# ML estimates for known or invented materials

Compound, Space group, Case, Method, Remark, Result
rhombohedral samarium silver selenide (SmAg3Se3), R-3, "(0001) face, from the bulk band edges", ML-r²SCAN+rVV10, 4f levels left out, ionization potential (IP) 5.56 eV
cubic copper germanide (CuGe2), Fm-3m, -, ML-r²SCAN, -, room-temperature resistivity 10.1 μΩ·cm
cubic magnesium titanium oxide (Mg31TiO32), Pm-3m, -, ML-r²SCAN, -, E_f -2.96 eV atom⁻¹
Os3Si/amorphous Al2O3 stack, -, -, ML-r²SCAN, a learned potential made the glass; this method failed a lab check, "Φm,eff 4.50 eV"
"amorphous SiO2/HfO2 with an oxide layer of Sc, at 3.6×10¹⁴ cations/cm²", -, -, ML-r²SCAN, a learned potential made the glass; this method failed a lab check; the HfO2 is largely crystalline, gate threshold voltage shift -0.118 V
interface of BiAl0.5Sc0.5O3 with NaSbO3 grown on GdScO3(001), -, -, an ML model of a dielectric-dependent hybrid + spin-orbit coupling, this method failed a lab check, hole barrier from the first layer into the second layer 1.31 eV
Au, Fm-3m, dilute Pd solute, ML-r²SCAN, -, enthalpy of dissolution of the solute from its elemental form -0.25 eV
Ti3NbSi6C2, P-3m1, (0001) surface, ML-r²SCAN, -, work function 5.12 eV
(110)-oriented orthorhombic Cd3FeGe3Au14 surface, Pmn21, -, ML-RPBE, -, DFT-RPBE adsorption energy E_ads of N 1.44 eV
(100)-oriented triclinic PtSi2As4 surface, P-1, -, an ML model of the study of adsorption in HSE06 (starting from r²SCAN+rVV10's structures), -, adsorption energy E_ads of CO calculated with the HSE06 hybrid functional -0.53 eV
tetragonal copper mercury tungsten sulfide (Cu2HgWS4), I-42m, (101) face, ML-r²SCAN, -, specific surface energy 0.21 J/m2
Zn(0001)/ζ-Fe2N-structured V2C(110) interface, -, -, ML-r²SCAN+rVV10, this method failed a lab check, separation work 3.11 J/m2